SrMg2N2(0001) [P-3m1] with a strontium nitride bromide (0001) [R-3m] overlayer by ML-r2SCAN+rVV10 with HSE06 band edges → valence band offset ΔEv (positive if lower in SrMg2N2) -1.90 eV
bismuth oxybromide (001) [P4/nmm] with a lithium zinc phosphide (110) [F-43m] overlayer by ML-r2SCAN+rVV10 with HSE06 band edges → valence band offset ΔEv (positive if lower in BiOBr) 3.18 eV
barium orthostannate (001) [I4/mmm] with a lead titanate (210) [P4mm] overlayer by ML-r2SCAN+rVV10 with HSE06 band edges → valence band offset ΔEv (positive if lower in Ba2SnO4) 1.29 eV
I-42m Cu2ZnGeS4(001) on C2/m Ga2O3(100) by ML-r2SCAN+rVV10 with HSE06 band edges → valence band offset ΔEv (positive if lower in Ga2O3) 3.02 eV
CdZnTe2(100) [P-4m2] [zincblende (110)] with a strontium fluoride (110) [Fm-3m] overlayer by ML-r2SCAN+rVV10 with HSE06 band edges → valence band offset ΔEv (positive if lower in CdZnTe2) -4.86 eV
P-4m2 AlInP2(112) [zincblende (110)] on P42/mnm SnO2(110) by ML-r2SCAN+rVV10 with HSE06 band edges → valence band offset ΔEv (positive if lower in SnO2) 2.42 eV
cadmium tin phosphide (110) [I-42d] with a strontium nitride bromide (10-14) [R-3m] overlayer by ML-r2SCAN+rVV10 with HSE06 band edges → valence band offset ΔEv (positive if lower in CdSnP2) -0.40 eV
CaMg2As2(0001) [P-3m1] with a potassium oxide (111) [Fm-3m] overlayer by ML-r2SCAN+rVV10 with HSE06 band edges → valence band offset ΔEv (positive if lower in CaMg2As2) -1.36 eV
bismuth tetratitanate (20-1) [C2/c] with a lanthanum niobate (22-1) [C2/c] overlayer, fit 2 by ML-r2SCAN+rVV10 with HSE06 band edges → valence band offset ΔEv (positive if lower in Bi2Ti4O11) -0.65 eV
germanium telluride (100) [Fm-3m] with a copper aluminum diselenide (101) [I-42d] overlayer by ML-r2SCAN+rVV10 with HSE06 band edges → valence band offset ΔEv (positive if lower in GeTe) -1.09 eV
AlInN2(010) [Pmc21] [wurtzite (10-10)] with a xenon(110) [Fm-3m] overlayer by ML-r2SCAN+rVV10 with HSE06 band edges → valence band offset ΔEv (positive if lower in AlInN2) -2.53 eV
magnesium fluoride (100) [P42/mnm] with a CdZnTe2(100) [P-4m2] [zincblende (110)] overlayer by ML-r2SCAN+rVV10 with HSE06 band edges → valence band offset ΔEv (positive if lower in MgF2) 5.96 eV
hafnium disulfide (0001) [P-3m1] with an yttrium orthoaluminate (100) [Pnma] overlayer by ML-r2SCAN+rVV10 with HSE06 band edges → valence band offset ΔEv (positive if lower in HfS2) -0.98 eV
P63mc BeO(10-10) on I-42m Cu2ZnSiTe4(001) by ML-r2SCAN+rVV10 with HSE06 band edges → valence band offset ΔEv (positive if lower in Cu2ZnSiTe4) -4.35 eV
silicon diselenide (110) [Ibam] with a neodymium phosphate (001) [P21/c] overlayer by ML-r2SCAN+rVV10 with HSE06 band edges (remark: 4f levels left out) → valence band offset ΔEv (positive if lower in SiSe2) -2.00 eV
P42/mnm MgF2(101) on F-43m SiGe(110) by ML-r2SCAN+rVV10 with HSE06 band edges → valence band offset ΔEv (positive if lower in SiGe) -6.45 eV
P-3m1 CaO2H2(0001) on Fm-3m Mg2Sn(111) by ML-r2SCAN+rVV10 with HSE06 band edges → valence band offset ΔEv (positive if lower in Mg2Sn) -5.17 eV
strontium tungstate (001) [I41/a] with a platinum diphosphide (100) [Pa-3] overlayer by ML-r2SCAN+rVV10 with HSE06 band edges → valence band offset ΔEv (positive if lower in SrWO4) 3.58 eV
F-43m GaSb(110) on P-4m2 AlInP2(112) [zincblende (110)] by ML-r2SCAN+rVV10 with HSE06 band edges → valence band offset ΔEv (positive if lower in AlInP2) 1.09 eV
Bi2Al4O9(010) [Pbam] with a cadmium selenide (100) [F-43m] overlayer by ML-r2SCAN+rVV10 with HSE06 band edges → valence band offset ΔEv (positive if lower in Bi2Al4O9) 1.67 eV
I41/amd LuPO4(110) on F-43m AlAs(100) by ML-r2SCAN+rVV10 with HSE06 band edges → valence band offset ΔEv (positive if lower in AlAs) -4.64 eV
P31c Si3N4(10-10) on P21/c XeF4(10-2) by ML-r2SCAN+rVV10 with HSE06 band edges → valence band offset ΔEv (positive if lower in XeF4) 1.13 eV
sodium lutetium sulfide (0001) [R-3m] with a lithium sulfide (111) [Fm-3m] overlayer by ML-r2SCAN+rVV10 with HSE06 band edges → valence band offset ΔEv (positive if lower in NaLuS2) -0.13 eV
hafnium silicate (101) [I41/amd] with a SrMg2Bi2(0001) [P-3m1] overlayer by ML-r2SCAN+rVV10 with HSE06 band edges → valence band offset ΔEv (positive if lower in HfSiO4) 5.09 eV